Estimated by a model fitted to DFT

4H-SiC, Se replacing a C atom beside Sc on the C site | ML-estimated HSE06 (remark: shallow levels aren't counted) | thermodynamic +3/+2 level above the valence band: 0.53 eV
monoclinic HfO2, Ti_Hf substitutional defect next to Te at a site normally held by O | ML-predicted HSE06 (remark: shallow levels aren't counted) | transition level above valence band (-1/-2): 5.24 eV